Within ML-DFT-r2SCAN, monoclinic Zn2GdAsO6 (C2/c) is found to have a bulk modulus divided by modulus of rigidity of 2.84.

Within ML-DFT-r2SCAN, orthorhombic Y7Mg2Zr3Rh3 (Cmc21) is found to have a bulk resistivity × electron mean free path of 32.9 ×10⁻¹⁶ Ω m².